- Nb2SGe2 (P4/mbm), (111) surface: ML-r2SCAN meta-GGA surface energy 0.9 J/m²